# Neural-network predictions for known or invented materials (not simulated directly)

1. crystalline MoTiN2/HfO2 stack: ML-DFT (r2SCAN) (remark: a learned potential made the glass) rigid work of separation 1.99 J m-2